Estimates only: a machine-learned model predicted what each named method would give, and no value below is a calculation or measurement. Some random noise has been added.

ML-estimated r2SCAN | an overlayer of Ru(0001) on YVO4(100) (zircon structure) with 1.1e15 Mn atoms per square centimetre at the buried interface (remark: not checked against measurements) | relaxed work of separation | 1.3 J/m2
This section concerns an interstitial C atom trapped by the dopant-decorated vacancy BeV in silicon, whose interstitial detachment energy (cost of moving the added interstitial far from the cluster, all species neutral) in ML-estimated HSE06 is 5.3 eV.
We consider one Sb atom in place of a host O atom next to interstitial Hf in Cu2O (Pn-3m), for which the ML-estimated HSE06 pair binding energy (neutral charge states, negative if unbound) is 1.5 eV.
The defect-defect binding energy that ML-estimated HSE06 assigns to cuprite Cu2O with one Cl atom in an interstitial position sitting right next to Ti at an interstitial site (remark: all defects neutral) is 2.20 eV.
